compound	space group	method	electron mass m* in the basal (ab) plane [m₀]
GeMg<sub>2</sub>Te<sub>4</sub>	I-42m, tetragonal	ML-r2SCAN+rVV10	0.56
O<sub>6</sub>Pr<sub>2</sub>W	I4<sub>1</sub>/acd, tetragonal	ML-DFT (r2SCAN)	2.82
GdO<sub>8</sub>P<sub>2</sub>Y	I-4m2, tetragonal	ML-DFT (r2SCAN)	26.8
CeCrPaO6	P312	ML-DFT (r2SCAN)	28.9
AlAsO<sub>6</sub>Ti	P-31c, trigonal	ML-DFT (r2SCAN)	1.17
CsF<sub>6</sub>PtRb	P312, trigonal	ML-DFT (r2SCAN)	12.4
BiCd<sub>2</sub>CsO<sub>4</sub>	I-4m2, tetragonal	ML-DFT (r2SCAN)	0.31
AlBe<sub>2</sub>H<sub>12</sub>O<sub>12</sub>Sb	P-3, trigonal	ML-r2SCAN+rVV10	0.59